Output of a DFT surrogate for real and hypothetical materials:

ML-r2SCAN+rVV10 with HSE06 band edges predicts that LiF(100)/PdP2O6(010), lattice match 2 has a valence band discontinuity ΔEv (positive if higher in LiF) of -0.12 eV.
ML-r2SCAN+rVV10 with HSE06 band edges predicts that CrGeTe3(0001)/In2Se3(10-10) has a valence band discontinuity ΔEv (positive if higher in CrGeTe3) of 0.71 eV.
ML-r2SCAN+rVV10 with HSE06 band edges gives Cu2CdSiTe4(001)/SrP(10-10) a valence band discontinuity ΔEv (positive if higher in Cu2CdSiTe4) of -0.33 eV.
ML-r2SCAN+rVV10 with HSE06 band edges gives ZnTe(111)B/trigonal Si3N4(10-10) a valence band discontinuity ΔEv (positive if higher in ZnTe) of 1.36 eV.
ML-r2SCAN+rVV10 with HSE06 band edges predicts that MgSiAs2(110)/Ge(111) has a valence band discontinuity ΔEv (positive if higher in MgSiAs2) of -1.08 eV.
ML-r2SCAN+rVV10 with HSE06 band edges gives MgI2(01-11)/Sr2PdO3(001) a valence band discontinuity ΔEv (positive if higher in MgI2) of -1.31 eV.
ML-r2SCAN+rVV10 with HSE06 band edges gives Pm-3m LaAlO3(110) on P-4m2 HgCdTe2(001) [zincblende (100)] a valence band discontinuity ΔEv (positive if higher in LaAlO3) of -2.42 eV.
ML-r2SCAN+rVV10 with HSE06 band edges gives Ag2ZnSiO4(010)/La2GeI2(0001) a valence band discontinuity ΔEv (positive if higher in Ag2ZnSiO4) of -1.30 eV.